Properties predicted by machine learning for real and hypothetical materials:

## Pd(111)/1L-Bi2Te3 contact
ML-r2SCAN+rVV10 with HSE06 band edges results
remark: this method failed a lab check
electron Schottky barrier: -0.4 eV

## As(01-12)/1L-ZrSe2 contact
ML-r2SCAN+rVV10 with HSE06 band edges results
remark: this method failed a lab check
electron Schottky barrier: 0.2 eV

## ZrTe2/1L-MoSe2 contact
ML-r2SCAN+rVV10 with HSE06 band edges results
remark: this method failed a lab check
electron Schottky barrier: 1.2 eV

## VS2/1L-TiS3 contact
ML-r2SCAN+rVV10 with HSE06 band edges results
remark: this method failed a lab check
electron Schottky barrier: 0.8 eV

## Ag(100)/1L-GeS contact
ML-r2SCAN+rVV10 with HSE06 band edges results
remark: this method failed a lab check
electron Schottky barrier: 0.8 eV

## monolayer ZrS3 on ZrN(100)
ML-r2SCAN+rVV10 with HSE06 band edges results
remark: this method failed a lab check
electron Schottky barrier: 0.2 eV

## Sn(101)/1L-GeSe contact
ML-r2SCAN+rVV10 with HSE06 band edges results
remark: this method failed a lab check
electron Schottky barrier: 0.9 eV

## CoSi2(110)/1L-BiOBr contact
ML-r2SCAN+rVV10 with HSE06 band edges results
remark: this method failed a lab check
electron Schottky barrier: -0.2 eV

## Re(0001)/1L-SnO contact
ML-r2SCAN+rVV10 with HSE06 band edges results
remark: this method failed a lab check
electron Schottky barrier: 1.6 eV

## TaS2/1L-SnSe2 contact
ML-r2SCAN+rVV10 with HSE06 band edges results
remark: this method failed a lab check
electron Schottky barrier: 0.9 eV

## Au(110)/1L-ZrSe3 contact
ML-r2SCAN+rVV10 with HSE06 band edges results
remark: this method failed a lab check
electron Schottky barrier: 0.3 eV

## monolayer PtTe2 on 1T-TaSe2
ML-r2SCAN+rVV10 with HSE06 band edges results
remark: this method failed a lab check
electron Schottky barrier: 0.8 eV

## Sn(101)/1L-ZrS2 contact
ML-r2SCAN+rVV10 with HSE06 band edges results
remark: this method failed a lab check
electron Schottky barrier: 0.3 eV

## Co(10-10)/1L-SnSe2 contact
ML-r2SCAN+rVV10 with HSE06 band edges results
remark: this method failed a lab check
electron Schottky barrier: 0.3 eV

## Rh(111)/1L-Sb2Te3 contact
ML-r2SCAN+rVV10 with HSE06 band edges results
remark: this method failed a lab check
electron Schottky barrier: -0.2 eV

## Ti3C2Cl2/1L-MoS2 contact
ML-r2SCAN+rVV10 with HSE06 band edges results
remark: this method failed a lab check
electron Schottky barrier: 0.5 eV

## Ru(11-20)/1L-PdSe2 contact
ML-r2SCAN+rVV10 with HSE06 band edges results
remark: this method failed a lab check
electron Schottky barrier: 1.2 eV

## Cd(10-10)/1L-BiOI contact
ML-r2SCAN+rVV10 with HSE06 band edges results
remark: this method failed a lab check
electron Schottky barrier: -0.4 eV

## monolayer SnSe on Pt(110)
ML-r2SCAN+rVV10 with HSE06 band edges results
remark: this method failed a lab check
electron Schottky barrier: 0.7 eV

## monolayer PtS2 on Al(111)
ML-r2SCAN+rVV10 with HSE06 band edges results
remark: this method failed a lab check
electron Schottky barrier: 1.0 eV

## monolayer ZrNCl on Sb(0001)
ML-r2SCAN+rVV10 with HSE06 band edges results
remark: this method failed a lab check
electron Schottky barrier: 0.2 eV

## Tl(10-10)/1L-GaS contact
ML-r2SCAN+rVV10 with HSE06 band edges results
remark: this method failed a lab check
electron Schottky barrier: 0.4 eV

## monolayer InSe on TaN(110)
ML-r2SCAN+rVV10 with HSE06 band edges results
remark: this method failed a lab check
electron Schottky barrier: 1.0 eV

## Sb(0001)/1L-phosphorene contact
ML-r2SCAN+rVV10 with HSE06 band edges results
remark: this method failed a lab check
electron Schottky barrier: 0.5 eV